# Neural-network predictions for real and hypothetical materials (not simulated directly)

We ran ML-HSE06 hybrid DFT on AlZnAgSi3AsSe [R-3m, No. 166] and found that its predicted band gap is 0.89 eV.

We ran ML-r²SCAN+rVV10 on the (120) surface of TlGeSe2 [Pbam] and found that its surface energy is 0.28 J/m2.

We ran ML-r2SCAN meta-GGA on CuNiCa3 [P21/m, No. 11] and found that its energy of formation is -0.04 eV/atom.

We ran ML-r²SCAN+rVV10 on a (100)-oriented Sn3AgRb surface [I4mm, No. 107] and found that its surface energy is 0.53 J/m2.

We ran ML-HSE06+SOC on the junction between In0.25Al0.4375Ga0.3125N and Zn0.8125Mg0.1875O, strained to GaN (10−10) (remark: this method failed a lab check) and found that its electron barrier from the first layer into the second is 0.06 eV.

We ran ML-r2SCAN meta-GGA on BTa3Al2Se2 [P3m1, No. 156] and found that its predicted band gap is 0.00 eV.

We ran ML-r2SCAN meta-GGA on an amorphous SiO2/HfO2 stack with an oxide layer whose cations are 50% indium and 50% yttrium (remark: a learned potential made the glass; this method failed a lab check; the HfO2 is largely crystalline) and found that its threshold shift is -0.263 V.

We ran ML-r2SCAN meta-GGA on a neutral Au vacancy in FAu3In4 [P4/mmm] (Au-rich) and found that its defect formation energy is 0.57 eV.